Values estimated by a neural network (not simulated directly)

With ML-r²SCAN, we obtain for SrRh₂Mg in P4/mmm, tetragonal a Drude plasma frequency of 5.15 eV.

Calculations on Nb₂V₃Mn in P6₃/mmc, hexagonal with ML-r²SCAN yield a Drude plasma frequency of 2.98 eV.

Calculations on Ti₂MnRu in P4/mmm, tetragonal with ML-r²SCAN yield a Drude plasma frequency of 4.54 eV.

With ML-r²SCAN, we obtain for La₂PdSb₆Al₃ in P2/m, monoclinic a Drude plasma frequency of 2.92 eV.

Calculations on La₃Co₄Zn₄ in I4̄3m, cubic with ML-r²SCAN yield a Drude plasma frequency of 1.69 eV.

Calculations on Zn2Ga5NiMo3Ir2Pd in P-4m2 with ML-r²SCAN yield a Drude plasma frequency of 3.34 eV.

Calculations on YSn₄Te₂ in P3̄m1, trigonal with ML-r²SCAN yield a Drude plasma frequency of 1.65 eV.

With ML-r²SCAN, we obtain for Sc2ZrZn6 in P6/mmm a Drude plasma frequency of 4.52 eV.

With ML-r²SCAN+rVV10, we obtain for K6PdH2 in P-3m1 a Drude plasma frequency of 2.83 eV.

Calculations on Pa₆Ga₁₈Fe₁₅Pt₂ in Amm2, orthorhombic with ML-r²SCAN yield a Drude plasma frequency of 1.76 eV.

Calculations on ScFe₇Si₇Ni₂ in P3̄m1, trigonal with ML-r²SCAN yield a Drude plasma frequency of 2.37 eV.

Calculations on SrMo₂Si₂C in P4/mmm, tetragonal with ML-r²SCAN yield a Drude plasma frequency of 3.58 eV.

Calculations on Ca₂SrCeS₄ in P2/m, monoclinic with ML-r²SCAN yield a Drude plasma frequency of 1.98 eV.

With ML-r²SCAN, we obtain for Hf₃Pd₄P₄ in Pm, monoclinic a Drude plasma frequency of 1.01 eV.

With ML-r²SCAN, we obtain for Ca2IrSn8 in P4/mmm a Drude plasma frequency of 3.56 eV.

Calculations on Y₄AlSb₃ in Pmm2, orthorhombic with ML-r²SCAN yield a Drude plasma frequency of 2.68 eV.

Calculations on Co9Ir2Pt2Rh2 in I4mm with ML-r²SCAN yield a Drude plasma frequency of 5.01 eV.

With ML-r²SCAN, we obtain for Hf5InGe2 in I4/mcm a Drude plasma frequency of 2.55 eV.

With ML-r²SCAN, we obtain for Ti3VGa2C2 in P3m1 a Drude plasma frequency of 3.05 eV.

Calculations on VFePd₄ in Pmmm, orthorhombic with ML-r²SCAN yield a Drude plasma frequency of 4.34 eV.

With ML-r²SCAN, we obtain for CoCdSi2 in Pmn21 a Drude plasma frequency of 4.16 eV.

With ML-r²SCAN, we obtain for CoNi₃ in Pmma, orthorhombic a Drude plasma frequency of 6.38 eV.

Calculations on YTl₃Ru₃Pt₃Rh₂ in Immm, orthorhombic with ML-r²SCAN yield a Drude plasma frequency of 3.24 eV.

With ML-r²SCAN, we obtain for Se₅Pt₄Au in P4/mmm, tetragonal a Drude plasma frequency of 2.79 eV.